At the ML-DFT (r2SCAN) level, U$_{2}$Hg$_{3}$As$_{3}$ (Pmmm, #47) shows a shear modulus G of 28.4 GPa.
At the ML-DFT (r2SCAN) level, Sr$_{2}$RhZn$_{3}$Si$_{4}$ (P$\bar{6}$m2, #187) shows a shear modulus G of 41.9 GPa.
At the ML-DFT (r2SCAN) level, LiHgAsS$_{4}$ (P$\bar{3}$m1, #164) shows a shear modulus G of 11.3 GPa.
According to ML-DFT (r2SCAN), Be$_{2}$Al$_{2}$Pr$_{9}$N$_{6}$ (P$\bar{3}$m1, #164) has a shear modulus G of 55 GPa.
At the ML-r2SCAN+rVV10 level, S$_{10}$H$_{5}$FO$_{3}$ (P$\bar{1}$, #2) shows a shear modulus G of 5.3 GPa.
According to ML-DFT (r2SCAN), La$_{3}$Pt$_{8}$Al (R3m, #160) has a shear modulus G of 51 GPa.
At the ML-DFT (r2SCAN) level, Ac$_{2}$ZrSc$_{2}$MnSi$_{3}$ (Cmc2$_{1}$, #36) shows a shear modulus G of 44.3 GPa.
At the ML-DFT (r2SCAN) level, Sr$_{2}$Zn$_{2}$GeSi (P$\bar{6}$m2, #187) shows a shear modulus G of 41.9 GPa.